# Output of a DFT surrogate for known or invented materials

ML-r²SCAN gives BaCaMgF6 (P-31c) a hole mass of 11 m_e.
an ML model of a learned potential predicts that a-Ge25As12Se63 has a density of 4.0 g/cm³.
ML-r2SCAN+rVV10 with HSE06 band edges predicts that the SrTiO3(100) (Pm-3m)/CaWO4(001) (I41/a) heterointerface has a valence offset (film less substrate) of 2.0 eV.
ML-PBEsol + spin-orbit coupling predicts that VFe3B4 (Pmmn) has a phonon-limited resistivity at 300 K of 52 μΩ cm.
ML-DD-RSH-CAM gives the nitrogen vacancy in In3AlN4 (Pm) (remark: further charges may be stable) a transition level above valence band (0/-1) of 2.0 eV.
ML-r2SCAN+rVV10 with HSE06 band edges gives a gallium-on-zinc antisite in ZnGa4Ag4Hg3Te12 (Cm) (remark: further charges may be stable) a transition level above valence band (+1/0) of 0.8 eV.
ML-DD-r2SCANH with spin-orbit coupling predicts that TlBS3 (Cc) has a predicted band gap of 2.7 eV.
ML-RPBE predicts that the (0001) surface of GaHfTa2N2 (P63/mmc) has an adsorption energy of Cl by RPBE of -2.2 eV.